Surrogate-model predictions for materials that may not exist (not simulated directly)

ML-HSE06 run on Cu2Re2O5Cl2 (P-4), (001) surface plane, from the bulk band edges finished: VBM depth below vacuum = 6.98 eV
ML-HSE06 run on In31AlO48 (R3), (10-10) surface, from the bulk band edges finished: VBM depth below vacuum = 7.44 eV
ML-r2SCAN run on Na21Li7GeRu7O37 (Cc), (010) surface plane, from the bulk band edges finished: VBM depth below vacuum = 3.86 eV
ML-r2SCAN run on lithium thallium mercury sulfide (LiTlHgS2) (C2/m), (31-1) surface plane, from the bulk band edges finished: VBM depth below vacuum = 5.05 eV
ML-HSE06 run on nickel niobium oxide (Ni4Nb2O9) (P-3c1), (0001) surface plane, from the bulk band edges finished: VBM depth below vacuum = 6.16 eV
ML-r2SCAN run on indium vanadium oxide (InV3O9) (P-6c2), (11-20) surface plane, from the bulk band edges finished: VBM depth below vacuum = 9.61 eV
ML-r2SCAN run on P2HN2 (P-1), (100) surface plane, from the bulk band edges finished: VBM depth below vacuum = 5.55 eV
ML-HSE06 run on barium molybdenum oxide (Ba3MoO6) (P2_1/c), (001) surface plane, from the bulk band edges finished: VBM depth below vacuum = 4.86 eV
ML-r2SCAN run on SiO2 (silica) (P4_2/mnm), (110) surface plane, from the bulk band edges finished: VBM depth below vacuum = 8.95 eV
ML-HSE06 run on rubidium cesium scandium fluoride (Rb2CsScF6) (I4/m), (112) surface plane, from the bulk band edges finished: VBM depth below vacuum = 9.23 eV
ML-r²SCAN+rVV10 run on Al2Cd15Ge2Te18Se3 (P3m1), (11-20) surface, from the bulk band edges finished: VBM depth below vacuum = 5.14 eV
ML-r²SCAN+rVV10 run on C14H12N4O4 (P-1), (-112) surface plane, from the bulk band edges finished: VBM depth below vacuum = 5.77 eV
ML-HSE06 run on orthorhombic gadolinium orthoferrite, (101) surface plane, from the bulk band edges finished: VBM depth below vacuum = 6.49 eV
ML-HSE06 run on RuSe2 (Pa-3), (110) surface, from the bulk band edges finished: VBM depth below vacuum = 5.86 eV
ML-r2SCAN run on lanthanum titanium oxide (La4Ti3O12) (R-3), (0001) surface plane, from the bulk band edges finished: VBM depth below vacuum = 5.42 eV
ML-r²SCAN+rVV10 run on ZnSiSe3 (P-31m), (0001) surface, from the bulk band edges finished: VBM depth below vacuum = 5.86 eV
ML-HSE06 run on lithium magnesium zinc sulfide (Li4MgZn2S5) (P-4m2), (001) surface plane, from the bulk band edges finished: VBM depth below vacuum = 5.77 eV
ML-r2SCAN run on NaMnO4 (sodium permanganate) (Pnma), (101) surface plane, from the bulk band edges finished: VBM depth below vacuum = 7.77 eV
ML-r2SCAN run on Ba3CrSiB2F19 (C2/m), (101) surface plane, from the bulk band edges finished: VBM depth below vacuum = 7.74 eV
ML-r²SCAN+rVV10 run on BaGeS3 (P2_1/c), (001) surface plane, from the bulk band edges finished: VBM depth below vacuum = 5.24 eV
ML-r2SCAN run on manganese palladium oxide (MnPd3O8) (P2/m), (110) surface plane, from the bulk band edges finished: VBM depth below vacuum = 7.65 eV
ML-HSE06 run on barium iron indium oxide (BaFeInO4) (I4mm), (100) surface plane, from the bulk band edges finished: VBM depth below vacuum = 5.33 eV
ML-r2SCAN run on Sr3(BO3)As (P6_3/mmc), (0001) surface plane, from the bulk band edges finished: VBM depth below vacuum = 5.56 eV
ML-r2SCAN run on cesium thallium zirconium fluoride (CsTlZrF6) (P312), (11-22) surface plane, from the bulk band edges finished: VBM depth below vacuum = 7.26 eV
ML-r2SCAN run on Cr2MnS4 (C2/m), (20-1) surface, from the bulk band edges finished: VBM depth below vacuum = 5.53 eV
ML-HSE06 run on GaSb (gallium antimonide) (F-43m), (110) surface plane, from the bulk band edges finished: VBM depth below vacuum = 4.78 eV
ML-HSE06 run on Ca5(AsO4)3Cl (P-1), (001) surface plane, from the bulk band edges finished: VBM depth below vacuum = 7.70 eV
ML-r2SCAN run on SrZr(BO3)2 (R-3), (0001) surface plane, from the bulk band edges finished: VBM depth below vacuum = 4.79 eV
ML-HSE06 run on NaOsO2F2 (P21/c), (10-1) surface, from the bulk band edges finished: VBM depth below vacuum = 7.10 eV
ML-r²SCAN+rVV10 run on Ba3Se2S (Immm), (112) surface plane, from the bulk band edges finished: VBM depth below vacuum = 4.62 eV
ML-r2SCAN run on calcium gadolinium oxide (Ca3Gd4O9) (R32), (11-23) surface plane, from the bulk band edges finished: VBM depth below vacuum = 4.53 eV
ML-r2SCAN run on RbMgP (P4/nmm), (001) surface, from the bulk band edges finished: VBM depth below vacuum = 1.72 eV